Properties predicted by machine learning for possibly hypothetical materials.

With ML-DFT (r2SCAN), we obtain for Zr<sub>24</sub>Zn<sub>7</sub>N<sub>32</sub> (zirconium zinc nitride) [R-3m] a phonon-limited resistivity at 300 K of 62 μΩ cm.